| formula | space group | case | theory | remark | result |
|---|---|---|---|---|---|
| ZnO | C2/c | (111) surface | ML-r²SCAN+U+rVV10 | - | ionization energy 5.79 eV |
| a-MgSbSe (atomic ratio Mg:Sb:Se = 46:21:33) | - | - | ML-r²SCAN+rVV10 | a learned potential made the glass | density 4.02 g/cm³ |
| Al$_{4}$C$_{2}$SeS | P2$_{1}$, monoclinic | (010) facet | ML-r²SCAN | - | surface energy 1.26 J/m2 |
| Sc$_{4}$Ba$_{3}$O$_{9}$ | R-3m, rhombohedral | Er$_{\mathrm{Ba}}$ | ML-HSE | further charges may be stable; 4f levels left out | transition level above valence band (0/-1) 4.70 eV |
| PbSn$_{7}$Sb$_{16}$O$_{48}$ | Fmm2, orthorhombic | - | ML-r²SCANh | - | estimated band gap 2.36 eV |
| Mg$_{8}$Zr$_{4}$Sr | C2/m, monoclinic | - | ML-HSE | - | estimated band gap 0.00 eV |
| Fr14Na3Zn7In8S31 | I-42m | (001) surface | ML-r²SCAN+rVV10 | - | ionization energy 3.92 eV |
| Sc$_{4}$SiN | C2/m, monoclinic | - | ML-r²SCAN | - | phonon-limited resistivity at 300 K 63 μΩ cm |
| Co$_{5}$Ti$_{4}$Mg | R-3m, rhombohedral | (0001) facet | ML-GGA-PBEsol | - | work function 3.82 eV |
| C$_{4}$H$_{5}$ON$_{2}$Br | P-1, triclinic | - | ML-r²SCAN+rVV10 | - | hole mass 5.2 m_e |
| Zn0.375Cd0.625Se/In0.375Al0.625P on InP(001) | - | - | ML-HSE06 + SOC | this method failed a lab check | hole barrier from the first layer into the second -0.28 eV |
| Rb$_{2}$Se | Pnnm, orthorhombic | - | ML-HSE | - | estimated band gap 2.51 eV |